Estimates for ideal, clean interfaces

orthorhombic dimolybdenum carbide (010) with a cubic LuRh2(111) overlayer; surrogate r2SCAN+rVV10; work of separation: 4.44 J/m²
P63/mmc Zr2InN(0001) on Fd-3m YIr2(100); surrogate r2SCAN+rVV10; work of separation: 4.23 J/m²
tetragonal cobalt(II) fluoride (100) with a cubic lanthanum(111) overlayer; surrogate r2SCAN+rVV10 (remark: this method failed a lab check: work of separation); work of separation: 2.98 J/m²
monoclinic indium disilicate (110) with a tetragonal CuBS2(101) overlayer; surrogate r2SCAN+rVV10; work of separation: 1.05 J/m²
cubic VTc(111) with a hexagonal trititanium aluminide (0001) overlayer; surrogate r2SCAN+rVV10; work of separation: 4.8 J/m²
aluminum(001) on a ditantalum silicide (112) substrate; surrogate r2SCAN+rVV10 (remark: this method has passed no lab check, and failed one on pairs that react); work of separation: 3.2 J/m²
tetragonal CoPt(100) with a hexagonal ThNi2(10-11) overlayer; surrogate r2SCAN+rVV10; work of separation: 4.35 J/m²
Pm-3m PrB6(111) on Pm-3m TiRu(100); surrogate r2SCAN+rVV10; work of separation: 3.61 J/m²
hexagonal molybdenum ditelluride (0001) with a cubic calcium(111) overlayer; surrogate r2SCAN+rVV10 (remark: this method failed a lab check: work of separation); work of separation: 0.97 J/m²
hexagonal molybdenum disulfide (0001) with a monoclinic Pd7Se2(001) overlayer; surrogate r2SCAN+rVV10 (remark: this method failed a lab check: work of separation); work of separation: 0.74 J/m²
P6/mmm ScB2(10-11) on P63/mmc Mg(0001); surrogate r2SCAN+rVV10; work of separation: 1.95 J/m²
Fm-3m Fe3Al(111) on P42/nmc ZrO2(101); surrogate r2SCAN+rVV10 (remark: this method failed a lab check: work of separation); work of separation: 1.58 J/m²